Approximate values: calculated results with some random noise added.

Turning to TiP on β-Ga2O3(100) (remark: this method failed its lab check), the approximate r2SCAN with HSE06 band edges n-type barrier height amounts to about 0.1 eV.
Entry for c-BN (001) contacted by Zr2Ni (remark: this method failed its lab check): approximate r2SCAN with HSE06 band edges n-type barrier height = about 3.28 eV.
Result for TaIr on 3C-SiC(110) (remark: this method failed its lab check), approximate r2SCAN with HSE06 band edges level, n-type barrier height: 0.69 eV.
For a-LaO1.09N0.27/Si (remark: a learned potential made the glass; this method failed its lab check), the approximate r2SCAN with hybrid band edges conduction-band offset ΔEc (insulator relative to the semiconductor) is about 1.15 eV.
In the case of Ni (111)/spinel-structured MgGa2O4 (001), the n-type barrier height from approximate r2SCAN+rVV10 with HSE06 band edges is about 1.8 eV.
The short answer is that the approximate r2SCAN with HSE06 band edges n-type barrier height for 6H-SiC (0001) contacted by ScPt (remark: this method failed its lab check) is 1.3 eV.
Evaluating the n-type barrier height for Cr3Ge on GaSb(110) (remark: this method failed its lab check) with approximate r2SCAN with HSE06 band edges gives about 0.38 eV.
The approximate r2SCAN+rVV10 with HSE06 band edges number for the n-type barrier height of an AlB2-type YSi2 (10-11) contact to WO3 (001) (remark: this method failed a lab check: a barrier's change between two metals on one substrate) is -1.58 eV.
